Surrogate-model predictions for known or invented materials (not first-principles results).

Crystal & Space group & Theory & Electron effective mass [electron masses] \\
\hline
BaCaZr2N4 & P4mm & ML-DFT (r2SCAN) & 0.40 \\
RaBeZr$_2$N$_4$ & Cmcm & ML-DFT (r2SCAN) & 0.47 \\
Ba4SrTi2Br18 & Cmc21 & ML-r²SCAN+rVV10 & 7.6 \\
Sr2MgAlN3 & P21/c & ML-DFT (r2SCAN) & 0.39 \\